Output of a DFT surrogate for possibly hypothetical materials (not simulated directly):

ML-r2SCAN + SOC gives CaMoO4 (space group P21/m) a SOC-induced conduction-band spin splitting of 0.0 meV. ML-r2SCAN + SOC predicts that CaAl2P2 (space group P2_1/c, No. 14) has a SOC-induced conduction-band spin splitting of 0.0 meV. ML-r2SCAN + SOC predicts that Cs2PbZnO4 (space group P2/m, No. 10) has a SOC-induced conduction-band spin splitting of 0.0 meV. ML-r2SCAN + SOC gives Te4H3N3O4Sn (space group Pca2_1, No. 29) a SOC-induced conduction-band spin splitting of 11.3 meV. ML-r2SCAN + SOC predicts that W24N47F (space group C2, No. 5) has a SOC-induced conduction-band spin splitting of 6.0 meV. ML-r2SCAN + SOC predicts that BaAl2F8 (space group C2/m, No. 12) has a SOC-induced conduction-band spin splitting of 0.0 meV. ML-r2SCAN + SOC gives La3Ag4AsS8 (space group R-3m) a SOC-induced conduction-band spin splitting of 0.0 meV. ML-r2SCAN + SOC gives C8H16Ta2O2S2 (space group P2_1/c, No. 14) a SOC-induced conduction-band spin splitting of 0.0 meV. ML-r2SCAN + SOC gives CaLaAgTe2Se (space group Cmcm) a SOC-induced conduction-band spin splitting of 0.0 meV. ML-r2SCAN + SOC gives C16H22Cl2N2O6PdV2 (space group P-1) a SOC-induced conduction-band spin splitting of 0.0 meV. ML-r2SCAN + SOC predicts that RbCu2AuS2 (space group C2/m) has a SOC-induced conduction-band spin splitting of 0.0 meV. ML-r2SCAN + SOC predicts that FrInP2S7 (space group Pca2_1, No. 29) has a SOC-induced conduction-band spin splitting of 0.1 meV. ML-r2SCAN + SOC gives C30H30BrMoO6S (space group P1, No. 1) a SOC-induced conduction-band spin splitting of 0.1 meV. ML-r2SCAN + SOC gives Bi3GaS6 (space group Cmc21) a SOC-induced conduction-band spin splitting of 144.0 meV. ML-r2SCAN + SOC gives Rb5Ba3Ra2As15O45 (space group P-6c2) a SOC-induced conduction-band spin splitting of 0.0 meV. ML-r2SCAN + SOC gives RbIF2 (space group P63/mmc) a SOC-induced conduction-band spin splitting of 0.0 meV. ML-r2SCAN + SOC predicts that orthorhombic CaSnO3 has a SOC-induced conduction-band spin splitting of 0.0 meV. ML-r2SCAN + SOC predicts that MgVO3H (space group Pnma, No. 62) has a SOC-induced conduction-band spin splitting of 0.0 meV. ML-r2SCAN + SOC predicts that C21H14S2Te (space group P2_12_12_1, No. 19) has a SOC-induced conduction-band spin splitting of 0.1 meV. ML-r2SCAN + SOC predicts that Na3ThP3N8 (space group I4) has a SOC-induced conduction-band spin splitting of 1.3 meV. ML-r2SCAN + SOC gives Ge16H26F2N2O16 (space group P-1, No. 2) a SOC-induced conduction-band spin splitting of 0.0 meV. ML-r2SCAN + SOC gives Sr3Bi(GaO3)3 (space group R-3, No. 148) a SOC-induced conduction-band spin splitting of 0.0 meV. ML-r2SCAN + SOC gives Sr4N2HCl (space group R-3m) a SOC-induced conduction-band spin splitting of 0.0 meV. ML-r2SCAN + SOC predicts that KAl(SO4)2 (space group P-3m1, No. 164) has a SOC-induced conduction-band spin splitting of 0.0 meV. ML-r2SCAN + SOC predicts that C4H7CdClN2OS2 (space group P21/c) has a SOC-induced conduction-band spin splitting of 0.0 meV. ML-r2SCAN + SOC predicts that TlS3Cl (space group P-1, No. 2) has a SOC-induced conduction-band spin splitting of 0.0 meV. ML-r2SCAN + SOC gives Rb3Zn(TaO3)Cl4 (space group Pnma, No. 62) a SOC-induced conduction-band spin splitting of 0.0 meV. ML-r2SCAN + SOC gives Cs3Rb3Na2Mg4F16 (space group P2_13, No. 198) a SOC-induced conduction-band spin splitting of 0.0 meV. ML-r2SCAN + SOC gives C3H3CuO2 (space group P21/c) a SOC-induced conduction-band spin splitting of 0.0 meV. ML-r2SCAN + SOC predicts that Rb3VPo4 (space group I-43m, No. 217) has a SOC-induced conduction-band spin splitting of 0.1 meV. ML-r2SCAN + SOC gives Cd2OS (space group I-42d) a SOC-induced conduction-band spin splitting of 0.0 meV. ML-r2SCAN + SOC gives TlAuUSe3 (space group Cmcm, No. 63) a SOC-induced conduction-band spin splitting of 0.0 meV.